Sr₃Fe₂ZrO₈ in P4/mmm, (110) slab; ML-r2SCAN+U; ionization potential 5.4 eV
Ba in R3̄m, (011̄2) slab; ML-r2SCAN; work function 2.3 eV
amorphous Si43Sr34B23 oxide; ML-r2SCAN+rVV10 (remark: a learned potential made the glass); material density 3.2 g/cm^3
Na₃LiMo₂O₆ in P6̄m2; ML-r2SCAN; average electron effective mass 3 m_e
LaInO₃ (100) (orthorhombic perovskite type)–Na (110) interface; ML-r2SCAN+rVV10 (remark: this method failed a lab check); work of separation (WoS) 1.1 J m⁻²
TiSb₂ on a diamond (001) substrate; ML-r2SCAN with HSE06 band edges (remark: this method failed a lab check); φBn 3.9 eV
Sc₃CuS in Cmcm, (100) slab; ML-r2SCAN; work function 3.2 eV
W₂Rh₉Cr in P4/mmm; ML-r2SCAN; ΔEf -0.2 eV/atom
BiGa2S4 in P4/nnc, P on S's site, in the growth that favours it most; ML-r2SCAN with HSE06 band edges (remark: further charges may be stable); defect formation energy E^f for a mid-gap Fermi level 0.7 eV
non-crystalline Se-In-Ge (22 at.% In and 19 at.% Ge, balance Se); ML-r2SCAN+rVV10 (remark: a learned potential made the glass); per-atom formation energy -0.4 eV/atom
Ta-ended TaN (101̄2) (tungsten carbide structure)–Pd (111) interface; ML-r2SCAN+rVV10 (remark: this method failed a lab check); work of separation (WoS) 4.9 J m⁻²
C16H14BrNO4 in P21; ML-r2SCAN+rVV10; mh 11 m_e
1L-MoS₂/PdBi₂; ML-r2SCAN+rVV10 with HSE06 band edges (remark: this method failed a lab check); φBn 0.2 eV
non-crystalline LaSiON (32 at.% La, 9 at.% Si, 44.8 at.% O and 14.2 at.% N); ML-HSE06 (remark: a learned potential made the glass); estimated bandgap with tail states 3.7 eV
Ca₄SrSe₂S₃ in R3̄m, (0001) slab; ML-r2SCAN; surface energy per unit area 1.0 J m⁻²
MnPd₆Au₅ in Cmmm; ML-r2SCAN; ΔEf -0.2 eV/atom